# Approximate values from a learned model for possibly hypothetical materials

When lanthanum fluoride (LaF3) in Pnma is calculated with ML-DFT-r2SCAN, the C11 is 168 GPa.